These calculated values have been blurred a little, so none is exact

When Al substituting for Hf complexed with a vacant O site in ferroelectric orthorhombic HfO2 is calculated with approximate HSE06, the transition level above valence band (0/-1) is 3.84 eV.

When Al on Si's site next to B on Si's site in 4H-SiC (P63mc) is calculated with approximate HSE06, the transition level above valence band (0/-1) is 0.48 eV.